FrK2CoO2 (I4/mmm, tetragonal) was studied in ML-r²SCAN shifted to the HSE06 gap, where its n(0) equals 1.93.